Machine-learning estimates, not calculations

Calculations on a sodium dopant on a zinc site next to a titanium dopant on a zinc site (Na<sub>Zn</sub>–Ti<sub>Zn</sub>) in zinc oxide (ZnO) with ML-estimated HSE06 hybrid DFT yield a binding energy (positive if they attract) (Na_Zn(-1) + Ti_Zn(+2) → Na_Zn–Ti_Zn(+1)) of 1.13 eV. With estimated HSE06 hybrid DFT, we obtain for a germanium dopant on an aluminum site next to a lanthanum-site vacancy (Ge<sub>Al</sub>–V<sub>La</sub>) in rhombohedral LAO a binding energy (positive if they attract) (between neutral defects) of 4.65 eV. With surrogate HSE06 hybrid DFT, we obtain for Na on Zr's site next to Y on Zr's site in monoclinic ZrO2 in P21/c a binding energy (positive if they attract) (Na_Zr(+1) + Y_Zr(-1) → Na_Zr–Y_Zr(0)) of 0.59 eV. Calculations on a nitrogen dopant on an arsenic site next to a nickel dopant on an aluminum site (N<sub>As</sub>–Ni<sub>Al</sub>) in aluminum arsenide (AlAs) with ML-predicted HSE06 hybrid DFT yield a binding energy (positive if they attract) (between neutral defects) of 0.16 eV. Calculations on a phosphorus dopant on an oxygen site next to a scandium dopant on a silicon site (P<sub>O</sub>–Sc<sub>Si</sub>) in alpha-quartz silica with surrogate HSE06 hybrid DFT yield a binding energy (positive if they attract) (P_O(+1) + Sc_Si(0) → P_O–Sc_Si(+1)) of 3.23 eV. Calculations on the carbon interstitial next to the manganese interstitial (C<sub>i</sub>–Mn<sub>i</sub>) in zirconium silicate (ZrSiO<sub>4</sub>) in I4<sub>1</sub>/amd, #141 with ML-predicted HSE06 hybrid DFT yield a binding energy (positive if they attract) (Fermi level at mid-gap) of 1.32 eV. With surrogate HSE06 hybrid DFT, we obtain for a beryllium dopant on a lanthanum site next to a tantalum dopant on a lanthanum site (Be<sub>La</sub>–Ta<sub>La</sub>) in hexagonal lanthana a binding energy (positive if they attract) (between neutral defects) of 3.89 eV. With surrogate HSE06 hybrid DFT, we obtain for a rhenium dopant on a zinc site next to a silicon dopant on an indium site (Re<sub>Zn</sub>–Si<sub>In</sub>) in IGZO (InGaZnO<sub>4</sub>) in P2/m, #10 (ordered alloy) a binding energy (positive if they attract) (Re_Zn(+1) + Si_In(+1) → Re_Zn–Si_In(+2)) of -0.17 eV. With estimated HSE06 hybrid DFT, we obtain for a fluorine dopant on a tellurium site next to a magnesium dopant on a cadmium site (F<sub>Te</sub>–Mg<sub>Cd</sub>) in cadmium telluride (CdTe) a binding energy (positive if they attract) (between neutral defects) of 0.34 eV. Calculations on Na on In's site next to Y on In's site in CuAu-I ordered InGaAs2 in P-4m2 (an ordered alloy) with ML-estimated HSE06 hybrid DFT yield a binding energy (positive if they attract) (Fermi level at the valence band's top) of 0.07 eV. Calculations on a hafnium dopant on an aluminum site next to a lanthanum dopant on an aluminum site (Hf<sub>Al</sub>–La<sub>Al</sub>) in aluminum nitride (AlN) with ML-predicted HSE06 hybrid DFT yield a binding energy (positive if they attract) (between neutral defects) of 0.38 eV. With ML-HSE06 hybrid DFT, we obtain for a carbon dopant on an oxygen site next to a calcium dopant on a tin site (C<sub>O</sub>–Ca<sub>Sn</sub>) in tetragonal rutile tin dioxide a binding energy (positive if they attract) (between neutral defects) of 5.76 eV.